Output of a DFT surrogate for known or invented materials (not first-principles results).

Task: estimate the ML-r²SCAN result for SmAuGe (space group Pnma).
Answer: ρ(300 K) 72 micro-ohm cm